Estimated by a model fitted to DFT

bixbyite In2O3, Ga_In-Y_In complex; ML-estimated HSE06; binding energy (positive if they attract) (Ga_In(0) + Y_In(0) → Ga_In–Y_In(0)) 0.04 eV
germanium, Cd interstitial in charge state +2; surrogate r2SCAN; migration energy 0.44 eV